| Compound | Symmetry | Method | Electron band mass [m_0] |
|---|---|---|---|
| Dy4Bi2S9 | Pnma, No. 62 | ML-r2SCAN+rVV10, without spin-orbit coupling, over all directions | 0.7 |